A fitted model's guesses for materials that may not exist (not calculations):

Compound; Theory; Remark; ε(0)
amorphous Ti55Sb45 oxide; ML-r2SCAN; a learned potential made the glass; 21.1
GeSbSe glass (atomic ratio Ge:Sb:Se = 21:12:67); ML-r2SCAN; a learned potential made the glass; 11.1
amorphous Zn71In21Mg8 oxide; ML-r2SCAN; a learned potential made the glass; 12.9
Ta20.6Lu11.1O68.3 glass; ML-r2SCAN; a learned potential made the glass; 16.8
amorphous Ge37Se38S18Te7; ML-r2SCAN; a learned potential made the glass; 10.7
amorphous Si92Y8 oxynitride with 50% N; ML-r2SCAN; a learned potential made the glass; 7.33
amorphous Si61Al25B14 oxynitride with 52% N; ML-r2SCAN; a learned potential made the glass; 7.00
amorphous Nb59Si22Ti19 oxide; ML-r2SCAN; a learned potential made the glass; 17.3
W–Al–La–Ba–O–N glass (19.2 at.% W, 6.9 at.% Al, 2.8 at.% La, 2.5 at.% Ba, 55.4 at.% O and 13 at.% N); ML-r2SCAN; a learned potential made the glass; 12.2
amorphous Zr56Ta39Ba5 oxide; ML-r2SCAN; a learned potential made the glass; 21.1
amorphous Ge54S40Se6; ML-r2SCAN; a learned potential made the glass; 19.3
ZnTeSe glass (atomic ratio Zn:Te:Se = 46:7:47); ML-r2SCAN; a learned potential made the glass; 13.2
MoTeSe glass (atomic ratio Mo:Te:Se = 27:61:12); ML-r2SCAN; a learned potential made the glass; 19.2
Ta18.4Nb6Bi5.7O69.8 glass; ML-r2SCAN; a learned potential made the glass; 22.0
Hf14.8Ge13.7La5.8O65.7 glass; ML-r2SCAN; a learned potential made the glass; 14.8
Al29.5Pb10.5La2.1O57.9 glass; ML-r2SCAN; a learned potential made the glass; 12.4
amorphous Al69Sr20B11 oxynitride with 5% N; ML-r2SCAN; a learned potential made the glass; 8.7
Si–B–Zr–O–N glass (23.7 at.% Si, 7.4 at.% B, 4.3 at.% Zr, 59.4 at.% O and 5.2 at.% N); ML-r2SCAN; a learned potential made the glass; 5.05
Sn17.5Al15.7In3.3O63.5 glass; ML-r2SCAN; a learned potential made the glass; 12.5
amorphous Hf61C29Ti7Al3 oxide; ML-r2SCAN; a learned potential made the glass; 14.6
amorphous Hf48La26Al16Zr10 oxide; ML-r2SCAN; a learned potential made the glass; 19.8
amorphous Zr56Mg44 oxynitride with 27% N; ML-r2SCAN; a learned potential made the glass; 20.7
Hf–Zr–B–O–N glass (25.1 at.% Hf, 7.7 at.% Zr, 5.8 at.% B, 35.6 at.% O and 25.8 at.% N); ML-r2SCAN; a learned potential made the glass; 22.7
Si–Sn–O–N glass (34.7 at.% Si, 3.4 at.% Sn, 32.8 at.% O and 29.1 at.% N); ML-r2SCAN; a learned potential made the glass; 7.06